Estimated by a model fitted to DFT

diamond (carbon), complex formed by an interstitial chromium atom and a substitutional antimony impurity by ML-DFT-HSE06 => E_bind for (Sb_C–Cr_i)^••• from Sb_C^• + Cr_i^•• (positive means attraction) -1.41 eV
BN (F-43m), La migration by the interstitial mechanism, zinc-blende, charge +3 by ML-DFT-HSE06 => migration barrier 3.1 eV
4H-carborundum, complex formed by a chlorine substitutional on silicon and a bismuth substitutional on silicon by ML-DFT-HSE06 (remark: shallow levels aren't counted) => (2+/+) defect level above the top of the valence band 1.75 eV
α-SnO (P4/nmm), K on Sn's site next to Zn on Sn's site by ML-estimated DFT-HSE06 => E_bind for (K_Sn–Zn_Sn)′ from K_Sn′ + Zn_Sn^× (positive means attraction) 0.25 eV
hexagonal lanthanum sesquioxide, complex formed by a silicon substitutional on oxygen and a cadmium substitutional on lanthanum by ML-DFT-HSE06 => E_bind for Fermi energy at the conduction band edge (positive means attraction) 0.31 eV
zinc-blende GaAs (F-43m), Si on As's site next to interstitial Cu by surrogate DFT-HSE06 => E_bind for Fermi energy at mid-gap (positive means attraction) 0.55 eV
wurtzite ZnO (P63mc), Ca on Zn's site next to In on Zn's site by ML-DFT-HSE06 => E_bind for neutral defects (positive means attraction) 0.01 eV
wurtzite GaN (P63mc), Ca on Ga's site next to La on Ga's site by ML-estimated DFT-HSE06 (remark: shallow levels aren't counted) => (0/−) defect level above the top of the valence band 0.74 eV
wurtzite AlN (P63mc), Sr on Al's site next to interstitial Be by estimated DFT-HSE06 => E_bind for neutral defects (positive means attraction) 3.22 eV
zinc-blende GeSi (F-43m, #216), complex formed by a silicon vacancy and a platinum substitutional on silicon, an ordered alloy by ML-DFT-HSE06 => E_bind for neutral defects (positive means attraction) 0.82 eV
theta-aluminum(III) oxide, complex formed by a potassium substitutional on aluminum and a fluorine substitutional on oxygen by ML-predicted DFT-HSE06 => E_bind for Fermi energy at the conduction band edge (positive means attraction) 1.3 eV
HfSiO4 (I41/amd), Zn migration by the interstitial mechanism, zircon-type, charge +1 by ML-predicted DFT-r2SCAN => migration barrier 0.18 eV
monoclinic hafnium zirconate (HfZrO4) (Pc, #7), complex formed by a zirconium vacancy and a strontium substitutional on hafnium, an ordered alloy by ML-DFT-HSE06 => E_bind for (Sr_Hf–V_Zr)′′ from Sr_Hf′′ + V_Zr^× (positive means attraction) 1.24 eV
cubic calcium difluoride (CaF2) (Fm-3m, #225), interstitial chromium (Cr_i) diffusion, fluorite-type, triply positive by ML-estimated DFT-r2SCAN => migration barrier 2.17 eV
monoclinic HfO2 (P21/c), Ta on Hf's site next to interstitial Li by surrogate DFT-HSE06 (remark: shallow levels aren't counted) => (0/−) defect level above the top of the valence band 5.58 eV
bixbyite diindium trioxide (Ia-3, #206), complex formed by an interstitial chlorine atom and a tungsten substitutional on indium by estimated DFT-HSE06 => E_bind for Fermi energy at mid-gap (positive means attraction) -0.99 eV